{"formula": "Ag3Si(NO3)F6", "sg": "P63/mmc", "xc": "ML-r²SCAN", "static ε_r": 6.8}
{"formula": "amorphous Ta0.73Hf0.11Si0.09Al0.07O2.33", "xc": "ML-r²SCAN", "remark": "a learned potential made the glass", "ε_s": 15.3}
{"formula": "ML MoS2/Tl(0001) interface", "xc": "ML-r2SCAN+rVV10", "work of adhesion W_adh for rigid separation [J/m²]": 0.50}
{"formula": "Ta-Co-Cu-Ni compound Ta16Co6Cu3Ni", "sg": "Cmmm", "xc": "ML-r²SCAN", "intraband plasma frequency [eV]": 2.44}